| Formula | Functional | Remark | Electron barrier from the first layer into the second [eV] |
|---|---|---|---|
| interface of β-Al0.25Lu0.5Ga1.25O3 with β-(In0.125Ga0.875)2O3 grown on β-Al0.25Ga1.75O3(001) | an ML model of a dielectric-dependent hybrid + spin-orbit coupling | this method failed a lab check | -0.7 |
| interface of BaHf0.75Ti0.25O3 with Sr0.5Ca0.5Sn0.25Ti0.75O3 grown on KNbO3(001) | an ML model of a dielectric-dependent hybrid + spin-orbit coupling | this method failed a lab check | -0.5 |
| interface of β-(In0.25Ga0.75)2O3 with β-(Al0.125Ga0.875)2O3 grown on β-Ga2O3(001) | an ML model of a dielectric-dependent hybrid + spin-orbit coupling | this method failed a lab check | 0.5 |
| Ba0.5Pb0.5TiO3/LaGa0.25Sc0.75O3 on LaInO3(001) | an ML model of a dielectric-dependent hybrid + spin-orbit coupling | this method failed a lab check | 2.9 |
| interface of La0.5Bi0.5Al0.75Sc0.25O3 with PbSn0.5Ti0.5O3 grown on K0.5Ag0.5NbO3(001) | an ML model of a dielectric-dependent hybrid + spin-orbit coupling | this method failed a lab check | -0.4 |
| interface of BaHf0.75Ti0.25O3 with SrHfO3 grown on GdScO3(001) | an ML model of a dielectric-dependent hybrid + spin-orbit coupling | this method failed a lab check | 1.6 |
| interface of SrZr0.25Sn0.75O3 with Ba0.5Ca0.5Sn0.25Ge0.75O3 grown on AgTa0.25Nb0.75O3(001) | an ML model of a dielectric-dependent hybrid + spin-orbit coupling | this method failed a lab check | -2.6 |
| interface of CaHfO3 with KTa0.5Sb0.5O3 grown on LaScO3(001) | an ML model of a dielectric-dependent hybrid + spin-orbit coupling | this method failed a lab check | -2.0 |
| interface of BaHf0.75Ti0.25O3 with KNbO3 grown on SrTiO3(001) | an ML model of a dielectric-dependent hybrid + spin-orbit coupling | this method failed a lab check | -1.5 |
| interface of Ba0.5Sr0.5TiO3 with La0.5Y0.5ScO3 grown on K0.5Na0.5NbO3(001) | an ML model of a dielectric-dependent hybrid + spin-orbit coupling | this method failed a lab check | 2.8 |
| interface of SrZrO3 with YGa0.25Lu0.75O3 grown on BaZrO3(001) | an ML model of a dielectric-dependent hybrid + spin-orbit coupling | this method failed a lab check | 0.5 |
| PbSnO3/PbHf0.75Sn0.25O3 on PbHf0.25Sn0.75O3(001) | an ML model of a dielectric-dependent hybrid + spin-orbit coupling | this method failed a lab check | 0.7 |
| interface of β-(Al0.75Ga0.25)2O3 with β-Al0.5In0.25Ga1.25O3 grown on β-Ga2O3(010) | an ML model of a dielectric-dependent hybrid + spin-orbit coupling | this method failed a lab check | -1.2 |
| SrHf0.25Sn0.75O3/LaGaO3 on Sr0.5Ca0.5SnO3(001) | an ML model of a dielectric-dependent hybrid + spin-orbit coupling | this method failed a lab check | 0.7 |
| interface of KTaO3 with YIn0.75Lu0.25O3 grown on BaSnO3(001) | an ML model of a dielectric-dependent hybrid + spin-orbit coupling | this method failed a lab check | 1.5 |
| YGa0.75Sc0.25O3/LaAl0.75Ga0.25O3 on YGa0.75Sc0.25O3(001) | an ML model of a dielectric-dependent hybrid + spin-orbit coupling | this method failed a lab check | -0.7 |
| SrSnO3/LaGa0.75In0.25O3 on KTaO3(001) | an ML model of a dielectric-dependent hybrid + spin-orbit coupling | this method failed a lab check | 1.6 |
| interface of β-Sc2O3 with β-(Al0.125Ga0.875)2O3 grown on β-Al0.5In0.5GaO3(−201) | an ML model of a dielectric-dependent hybrid + spin-orbit coupling | this method failed a lab check | -1.2 |
| interface of PbSn0.25Ti0.75O3 with NaTaO3 grown on NdGaO3(001) | an ML model of a dielectric-dependent hybrid + spin-orbit coupling | this method failed a lab check | 0.6 |
| interface of PbSn0.5Ti0.5O3 with BaTiO3 grown on SrZr0.5Sn0.5O3(001) | an ML model of a dielectric-dependent hybrid + spin-orbit coupling | this method failed a lab check | -0.5 |
| interface of LaScO3 with SrHfO3 grown on Ca0.5Pb0.5Zr0.5Ge0.5O3(001) | an ML model of a dielectric-dependent hybrid + spin-orbit coupling | this method failed a lab check | -0.4 |
| interface of LaAl0.75Lu0.25O3 with CaZrO3 grown on SrTiO3(001) | an ML model of a dielectric-dependent hybrid + spin-orbit coupling | this method failed a lab check | -0.5 |
| KTaO3/SrZr0.75Ti0.25O3 on Y0.5Bi0.5ScO3(001) | an ML model of a dielectric-dependent hybrid + spin-orbit coupling | this method failed a lab check | 0.9 |
| KTa0.25Nb0.75O3/Sr0.5Pb0.5TiO3 on Ca0.5Pb0.5Zr0.5Sn0.5O3(001) | an ML model of a dielectric-dependent hybrid + spin-orbit coupling | this method failed a lab check | 0.4 |